Machine-learning estimates, not calculations

{"compound": "Pm-3n Mo3Si(100) on Pnma BaBr2(100)", "method": "ML-predicted r2SCAN+rVV10", "remark": "this method failed a lab check: work of separation", "work of separation (WoS) [J/m^2]": 0.9}
{"compound": "F4̄3m NbRuSb (100) with a Pmmn CuTe (001) overlayer", "method": "ML-predicted r2SCAN+rVV10", "remark": "this method failed a lab check: work of separation", "work of separation (WoS) [J/m^2]": 1.1}
{"compound": "Fm-3m Ni(100) on P-4m2 AlInP2(001) [zincblende (100)]", "method": "ML-predicted r2SCAN+rVV10", "remark": "this method failed a lab check: work of separation", "work of separation (WoS) [J/m^2]": 2.9}
{"compound": "Immm RbO (011) with a P2₁/c HfO₂ (111̄) overlayer", "method": "ML-predicted r2SCAN+rVV10", "work of separation (WoS) [J/m^2]": 0.4}
{"compound": "Ti (0001)/MgF₂ (100) (rutile type)", "method": "ML-predicted r2SCAN+rVV10", "remark": "this method failed a lab check: a work of adhesion's change between two substrates", "interfacial cleavage energy [J/m^2]": 1}
{"compound": "Pca2₁ ZrO₂ (110) with a P6₂22 CrSi₂ (101̄0) overlayer", "method": "ML-predicted r2SCAN+rVV10", "work of separation (WoS) [J/m^2]": 2.2}
{"compound": "Fm-3m ErAs(100) on P43212 ZnP2(001)", "method": "ML-predicted r2SCAN+rVV10", "remark": "this method failed a lab check: work of separation", "work of separation (WoS) [J/m^2]": 0.7}
{"compound": "R3̄m Bi₂Se₃ (0001) with a P4/mmm MnPt (110) overlayer", "method": "ML-predicted r2SCAN+rVV10", "remark": "this method failed a lab check: work of separation", "work of separation (WoS) [J/m^2]": 1.1}
{"compound": "Pm3̄m ScPt (111) with a P4/mmm FePt (101) overlayer", "method": "ML-predicted r2SCAN+rVV10", "work of separation (WoS) [J/m^2]": 3.2}
{"compound": "P4/mmm TiAl(001) on Fd-3m YIr2(100)", "method": "ML-predicted r2SCAN+rVV10", "work of separation (WoS) [J/m^2]": 4.9}
{"compound": "F4̄3m AlAs (110) with a P6₃/mmc Tc (0001) overlayer", "method": "ML-predicted r2SCAN+rVV10", "remark": "this method failed a lab check: work of separation", "work of separation (WoS) [J/m^2]": 2.3}
{"compound": "P63/mmc Co(0001) on Fm-3m GeTe(110)", "method": "ML-predicted r2SCAN+rVV10", "remark": "this method failed a lab check: work of separation", "work of separation (WoS) [J/m^2]": 1.9}
{"compound": "P2₁/c NdS₂ (100) with a Pm3̄m HoMg (100) overlayer", "method": "ML-predicted r2SCAN+rVV10", "remark": "this method failed a lab check: work of separation", "work of separation (WoS) [J/m^2]": 2}
{"compound": "Pm3̄m Cu₃Au (100) with a Cmcm YSi (001) overlayer", "method": "ML-predicted r2SCAN+rVV10", "work of separation (WoS) [J/m^2]": 2.7}
{"compound": "P6/mmm ScB₂ (0001) with a Fd3̄m YIr₂ (100) overlayer", "method": "ML-predicted r2SCAN+rVV10", "work of separation (WoS) [J/m^2]": 5}
{"compound": "Fm3̄m K₂SnCl₆ (111) with a Fm3̄m Co₂FeAl (111) overlayer", "method": "ML-predicted r2SCAN+rVV10", "remark": "this method failed a lab check: work of separation", "work of separation (WoS) [J/m^2]": 1.3}
{"compound": "I4/mcm CuAl2(101) on P-3m1 MgAl2C2(0001)", "method": "ML-predicted r2SCAN+rVV10", "remark": "this method failed a lab check: work of separation", "work of separation (WoS) [J/m^2]": 1.5}
{"compound": "P4/nmm CaHBr(001) on I-42d CuInSe2(101)", "method": "ML-predicted r2SCAN+rVV10", "work of separation (WoS) [J/m^2]": 0.2}
{"compound": "Pm-3m TmMg(100) on Fm-3m PbTe(100)", "method": "ML-predicted r2SCAN+rVV10", "remark": "this method failed a lab check: work of separation", "work of separation (WoS) [J/m^2]": 1.8}
{"compound": "P6̄m2 TaN (101̄1) with a Fm3̄m LaH₂ (110) overlayer", "method": "ML-predicted r2SCAN+rVV10", "work of separation (WoS) [J/m^2]": 2.4}
{"compound": "I-42d SiO2(001) on Fm-3m LiCl(100)", "method": "ML-predicted r2SCAN+rVV10", "work of separation (WoS) [J/m^2]": 1}
{"compound": "P63/mmc Ru(10-10) on Pm-3m LaMg(100)", "method": "ML-predicted r2SCAN+rVV10", "work of separation (WoS) [J/m^2]": 3.7}
{"compound": "Pnma IrGe (101) with a R3̄m PtCoO₂ (0001) overlayer", "method": "ML-predicted r2SCAN+rVV10", "work of separation (WoS) [J/m^2]": 4.8}
{"compound": "P4/mbm V3B2(100) on P6/mmm NbAu2(11-20)", "method": "ML-predicted r2SCAN+rVV10", "work of separation (WoS) [J/m^2]": 4.5}